Learned estimates of DFT results for materials that may not exist

compound, theory, remark, ΔVt [V]
"a-SiO2/(Li,Gd)Ox/a-HfO2 (Li:Gd = 50:50 in the interlayer)", ML-r2SCAN, a learned potential made the glass; this method failed a lab check; the HfO2 is largely crystalline, -0.70
"amorphous SiO2/HfO2 with a mixed-oxide dipole layer (50% Gd, 50% Y, 3.6×10¹⁴ cations/cm²)", ML-r2SCAN, a learned potential made the glass; this method failed a lab check; the HfO2 is largely crystalline, -0.43
amorphous SiO2/HfO2 with an oxide layer of 75% Ac and 25% B, ML-r2SCAN, a learned potential made the glass; this method failed a lab check; the HfO2 is largely crystalline, -0.54
"a-SiO2/(Mo,Ca)Ox/a-HfO2 (Mo:Ca = 75:25 in the interlayer)", ML-r2SCAN, a learned potential made the glass; this method failed a lab check; the HfO2 is largely crystalline, -0.42
"a-SiO2/(Dy,Yb)Ox/a-HfO2 (Dy:Yb = 75:25 in the interlayer)", ML-r2SCAN, a learned potential made the glass; this method failed a lab check; the HfO2 is largely crystalline, -0.37
"a-SiO2/(Nb,V)Ox/a-HfO2 (Nb:V = 75:25 in the interlayer)", ML-r2SCAN, a learned potential made the glass; this method failed a lab check; the HfO2 is largely crystalline, -0.28
"a-SiO2/(Ge,V)Ox/a-HfO2 (Ge:V = 50:50 in the interlayer)", ML-r2SCAN, a learned potential made the glass; this method failed a lab check; the HfO2 is largely crystalline, -0.18
"a-SiO2/(Nb,Ta)Ox/a-HfO2 (Nb:Ta = 75:25 in the interlayer)", ML-r2SCAN, a learned potential made the glass; this method failed a lab check; the HfO2 is largely crystalline, -0.23
"a-SiO2/(Sr,Mg)Ox/a-HfO2 (Sr:Mg = 75:25 in the interlayer)", ML-r2SCAN, a learned potential made the glass; this method failed a lab check; the HfO2 is largely crystalline, -1.01
amorphous SiO2/HfO2 with an oxide layer of 50% P and 50% Sr, ML-r2SCAN, a learned potential made the glass; this method failed a lab check; the HfO2 is largely crystalline, -0.69
"a-SiO2/(Na,Pb)Ox/a-HfO2 (Na:Pb = 75:25 in the interlayer)", ML-r2SCAN, a learned potential made the glass; this method failed a lab check; the HfO2 is largely crystalline, -1.46
"a-SiO2/(Al,Na)Ox/a-HfO2 (Al:Na = 50:50 in the interlayer)", ML-r2SCAN, a learned potential made the glass; this method failed a lab check; the HfO2 is largely crystalline, -0.85
amorphous SiO2/HfO2 with an oxide layer of 75% La and 25% Ti, ML-r2SCAN, a learned potential made the glass; this method failed a lab check; the HfO2 is largely crystalline, -0.50
"amorphous SiO2/HfO2 with a mixed-oxide dipole layer (50% Rb, 50% Nb, 3.6×10¹⁴ cations/cm²)", ML-r2SCAN, a learned potential made the glass; this method failed a lab check; the HfO2 is largely crystalline, -1.22
"a-SiO2/(P,Sc)Ox/a-HfO2 (P:Sc = 75:25 in the interlayer)", ML-r2SCAN, a learned potential made the glass; this method failed a lab check; the HfO2 is largely crystalline, -0.39
amorphous SiO2/HfO2 with an oxide layer of 75% Rb and 25% Sc, ML-r2SCAN, a learned potential made the glass; this method failed a lab check; the HfO2 is largely crystalline, -1.67
amorphous SiO2/HfO2 with an oxide layer of 75% Ac and 25% Ge, ML-r2SCAN, a learned potential made the glass; this method failed a lab check; the HfO2 is largely crystalline, -0.53
"a-SiO2/(Nb,Ce)Ox/a-HfO2 (Nb:Ce = 75:25 in the interlayer)", ML-r2SCAN, a learned potential made the glass; this method failed a lab check; the HfO2 is largely crystalline, -0.38
"a-SiO2/(Ag,Dy)Ox/a-HfO2 (Ag:Dy = 50:50 in the interlayer)", ML-r2SCAN, a learned potential made the glass; this method failed a lab check; the HfO2 is largely crystalline, -0.83
amorphous SiO2/HfO2 with an oxide layer of 75% Tl and 25% Mg, ML-r2SCAN, a learned potential made the glass; this method failed a lab check; the HfO2 is largely crystalline, -1.05
amorphous SiO2/HfO2 gate stack with AcO_x dipole layer, ML-r2SCAN, a learned potential made the glass; this method failed a lab check; the HfO2 is largely crystalline, -0.60
"a-SiO2/(Pr,Ta)Ox/a-HfO2 (Pr:Ta = 50:50 in the interlayer)", ML-r2SCAN, a learned potential made the glass; this method failed a lab check; the HfO2 is largely crystalline, -0.33
amorphous SiO2/HfO2 with an oxide layer of 50% Ho and 50% Sc, ML-r2SCAN, a learned potential made the glass; this method failed a lab check; the HfO2 is largely crystalline, -0.25
"a-SiO2/(Po,Ga)Ox/a-HfO2 (Po:Ga = 75:25 in the interlayer)", ML-r2SCAN, a learned potential made the glass; this method failed a lab check; the HfO2 is largely crystalline, -0.72
"a-SiO2/(Ce,Ca)Ox/a-HfO2 (Ce:Ca = 75:25 in the interlayer)", ML-r2SCAN, a learned potential made the glass; this method failed a lab check; the HfO2 is largely crystalline, -0.55
amorphous SiO2/HfO2 with an oxide layer of 75% Ag and 25% Pa, ML-r2SCAN, a learned potential made the glass; this method failed a lab check; the HfO2 is largely crystalline, -0.81
"a-SiO2/(Po,Y)Ox/a-HfO2 (Po:Y = 50:50 in the interlayer)", ML-r2SCAN, a learned potential made the glass; this method failed a lab check; the HfO2 is largely crystalline, -0.74
amorphous SiO2/HfO2 with an oxide layer of 50% Ca and 50% Pb, ML-r2SCAN, a learned potential made the glass; this method failed a lab check; the HfO2 is largely crystalline, -0.89
"a-SiO2/(Li,Th)Ox/a-HfO2 (Li:Th = 75:25 in the interlayer)", ML-r2SCAN, a learned potential made the glass; this method failed a lab check; the HfO2 is largely crystalline, -0.84
amorphous SiO2/HfO2 with an oxide layer of 50% Dy and 50% V, ML-r2SCAN, a learned potential made the glass; this method failed a lab check; the HfO2 is largely crystalline, -0.22
"a-SiO2/(Y,Eu)Ox/a-HfO2 (Y:Eu = 75:25 in the interlayer)", ML-r2SCAN, a learned potential made the glass; this method failed a lab check; the HfO2 is largely crystalline, -0.41
"a-SiO2/(Ta,Sn)Ox/a-HfO2 (Ta:Sn = 75:25 in the interlayer)", ML-r2SCAN, a learned potential made the glass; this method failed a lab check; the HfO2 is largely crystalline, -0.22